These calculated values have been blurred a little, so none is exact.

According to approximate DFT-HSE06, the interfacial segregation energy relative to bulk Si0.75Ge0.25 for the Si0.75Ge0.25/Si(110) heterojunction with B on an interfacial Ge or Si site (1.19·10¹⁴ at./cm²) (remark: the alloy is an ordered stand-in) equals about 0.0 eV.
What does approximate DFT-HSE06 give for the interfacial segregation energy relative to bulk GaN of S_N at the In0.25Ga0.75N/GaN(0001) interface (2.85·10¹⁴ at./cm²)? -0.53 eV.
The approximate DFT-r2SCAN data give the interfacial segregation energy relative to bulk In0.5Ga0.5P for N in place of As or P at the interface of In0.5Ga0.5P on GaAs(001) (0.78×10¹⁴ per cm²) as about -0.03 eV.
The interfacial segregation energy (Ge bulk reference) obtained with approximate DFT-HSE06 for interstitial Na at the Ge/Si(111) interface (1.95·10¹⁴ at./cm²) is -0.1 eV.
The approximate DFT-HSE06 data give the interfacial segregation energy (Ge bulk reference) for In substituting for Ge or Si at the interface between Si0.5Ge0.5 and the Ge(001) substrate (1.55·10¹⁴ at./cm²) (remark: the alloy is an ordered stand-in) as 0.0 eV.
If approximate DFT-HSE06 is used for zinc sitting on aluminum or gallium sites where the Al0.5Ga0.5As layer meets the underlying GaAs(001) (1.56·10¹⁴ at./cm²), the resulting interfacial segregation energy relative to bulk GaAs is 0.07 eV.
At the approximate DFT-r2SCAN level, the interfacial segregation energy (Si bulk reference) for interstitial F at the Ge/Si(001) interface (1.69·10¹⁴ at./cm²) is -0.14 eV.
The approximate DFT-HSE06 data give the interfacial segregation energy relative to bulk AlN for tin sitting on aluminum or gallium sites where the AlN layer meets the underlying GaN(0001) (2.85·10¹⁴ at./cm²) as -0.24 eV.
System: Br_i at the Si/Si0.75Ge0.25(001) heterointerface (0.83·10¹⁴ at./cm²) (remark: the alloy is an ordered stand-in); functional: approximate DFT-r2SCAN; interfacial segregation energy (Si bulk reference): -0.13 eV.
With the approximate DFT-r2SCAN functional, the interfacial segregation energy (Ge bulk reference) for C in place of Ge at the interface of GaAs on Ge(110) (0.73×10¹⁴ per cm²) works out to -0.21 eV.
At the approximate DFT-r2SCAN level, the interfacial segregation energy relative to bulk GaN for Se in place of N at the interface of AlN on GaN(0001) (2.85×10¹⁴ per cm²) is 0.01 eV.
Property: interfacial segregation energy relative to bulk Al0.25Ga0.75As; system: magnesium sitting on aluminum or gallium sites where the Al0.25Ga0.75As layer meets the underlying GaAs(001) (1.56·10¹⁴ at./cm²); approximate DFT-HSE06 value: 0.1 eV.
With the approximate DFT-r2SCAN functional, the interfacial segregation energy relative to bulk Si0.5Ge0.5 for Sb substituting for Ge or Si at the interface between Si0.5Ge0.5 and the Ge(001) substrate (1.55·10¹⁴ at./cm²) (remark: the alloy is an ordered stand-in) works out to about 0.02 eV.
With approximate DFT-r2SCAN, the interfacial segregation energy relative to bulk Si0.5Ge0.5 for Te substituting for Ge or Si at the interface between Si0.5Ge0.5 and the Ge(001) substrate (0.78·10¹⁴ at./cm²) (remark: the alloy is an ordered stand-in) is about 0.0 eV.
